Within ML-r²SCAN+U and HSE06, Ba₃FeLuO₆ (space group R3̄c, #167) is found to have an ion-clamped dielectric constant of 4.09.

KRbCr₂Fe₂Rh₂O₁₀ (space group P2, #3) was studied in ML-r2SCAN, where its electron band mass equals 11.7 mₑ.

Within ML-r2SCAN, Li2AgNbS4 (space group P1) is found to have a r2SCAN high-frequency relative permittivity of 4.81.

Within ML-r2SCAN, the (110) Tc₃RuW₄ surface (space group Cm, #8) is found to have a work function Φ of 4.44 eV.

the (202̄1) Ti₂AlAs surface (space group P6₃/mmc, #194) was studied in ML-RPBE, where its energy of carbon adsorption with the revised Perdew–Burke–Ernzerhof (RPBE) functional equals 1.62 eV.

Ni2Fe2SeS7 (space group Pm) was studied in ML-r2SCAN, where its estimated band gap Eg equals 0.00 eV.

the (110) Tm₂MgSn₂ surface (space group P4/mbm, #127) was studied in ML-r2SCAN, where its work function Φ equals 3.67 eV.

Within ML-HSE06, nitrogen substituting for oxygen (N_O) in Li₈PbO₆ (space group R3̄, #148) (remark: further charges may be stable) is found to have a charge-state transition level (0/−) referenced to the VBM of 2.35 eV.

Rb₂ScSi₄O₁₀Cl (space group I4/m, #87) was studied in ML-r2SCAN (remark: without LO-TO splitting), where its top zone-centre optical mode equals 1152 cm^-1.

Within ML-r²SCAN+U, Li2NiSn3O8 (space group P4332) (remark: without LO-TO splitting) is found to have a top zone-centre optical mode of 667 cm^-1.

Within ML-r²SCAN+D3, non-crystalline gallium-germanium-selenium-sulfur (15 at.% Ga, 10 at.% Ge, 48 at.% Se and 27 at.% S) (remark: a learned potential made the glass) is found to have an estimated Eg (without band tails) of 1.58 eV.

Within ML-BEEF-vdW, on RPBE's structures, the (111̄) Ca₈RhPd₂ surface (space group Cm, #8) is found to have an energy of adsorption Ead of hydrogen at the BEEF-vdW level of -0.58 eV.

LiVRuGe (space group F4̄3m, #216) was studied in ML-r²SCAN, quasi-harmonic to first order, where its average linear CTE at room temperature (r2SCAN) equals 8.7 ppm/°C.

Within ML-HSE06, aluminum substituting for yttrium (Al_Y) in Y₂O₃ (space group Ia3̄, #206) (remark: further charges may be stable) is found to have a charge-state transition level (+/0) referenced to the VBM of 0.87 eV.

a tetragonal GeO₂ (100)/ZnSe (110) stack was studied in ML-r²SCAN+rVV10 (remark: this method failed a lab check), where its separation work equals 0.28 J/m^2.

In0.4375Al0.3125Ga0.25P/ZnS0.25Se0.75 on GaAs(001) was studied in ML-HSE06+SOC (remark: this method failed a lab check), where its band offset VBM(first layer) − VBM(second layer) equals 0.35 eV.

Sr₂As₄O₁₂·6H₂O (space group P1̄, #2) was studied in ML-r2SCAN, where its electron band mass equals 0.55 mₑ.

Sr₂PdNi₄Al₃ (space group P4̄m2, #115) was studied in ML-r2SCAN, where its estimated band gap Eg equals 0.00 eV.

1L-MoTe₂ supported on Ag (110) was studied in ML-r²SCAN+rVV10 with HSE06 band edges (remark: this method failed a lab check), where its Schottky barrier height for electrons equals 0.40 eV.

The (01-15) surface of ScIn2O2 (space group R-3m) was studied in ML-BEEF-vdW, on RPBE's structures, where its OH adsorption energy (BEEF-vdW) equals -0.79 eV.

A neutral vacant nitrogen site (Va_N) in Sc₄CNS₂ (space group P3̄m1, #164) (N-rich limit) was studied in ML-r2SCAN, where its E_f equals 4.43 eV.

amorphous Hf18Te55S27 was studied in ML-r²SCAN+rVV10 (remark: a learned potential made the glass), where its formation energy relative to the pure elements equals -0.49 eV per atom.

Within ML-r²SCAN+rVV10 with HSE06 band edges, CaSb₂O₆ (101̄1) with a NaCl (100) overlayer is found to have a band offset VBM(film) − VBM(substrate) of 0.40 eV.

Magnesium substituting for gallium (Mg_Ga) in GaAl₃N₄ (space group Pm, #6) was studied in ML-HSE06 (remark: further charges may be stable), where its charge-state transition level (0/−) referenced to the VBM equals 0.64 eV.

Within ML-r²SCAN+rVV10 with HSE06 band edges, trigonal SiO₂ (011̄1) with a Ge₃N₄ (101̄0) overlayer is found to have a band offset VBM(film) − VBM(substrate) of 2.29 eV.

1L-PdSe₂ supported on Zr (0001) was studied in ML-r²SCAN+rVV10, where its work of adhesion W_adh for rigid separation equals 5.59 J/m^2.

Within ML-r2SCAN, Sc₃P₂Sb (space group P3̄m1, #164) is found to have a Drude plasma energy ħΩ_p of 3.01 eV.

KAgSn₂Cl₆ (space group P4₂2₁2, #94) was studied in ML-r²SCAN+rVV10, where its hole effective mass equals 1.62 mₑ.

Within ML-r²SCAN+rVV10, LaBiS₃ (space group Pnma, #62) (temperature: 300 K) is found to have a lattice thermal conductivity κl in the absence of isotopic disorder of 1.66 W/(m K).

Within ML-r²SCAN+rVV10 with HSE06 band edges, Ca₄As₂O (001) covered by WC (101̄0) (remark: this method failed a lab check) is found to have a Schottky barrier height for electrons of 0.84 eV.

Within ML-r²SCAN+U, FeTi₄(NbO₄)₆ (space group R3̄m, #166) (temperature: 300 K) is found to have a lattice thermal conductivity κl in the absence of isotopic disorder of 2.19 W/(m K).

amorphous Ge8S92 was studied in an ML model of a learned potential, where its density ρ equals 2.09 g/cm^3.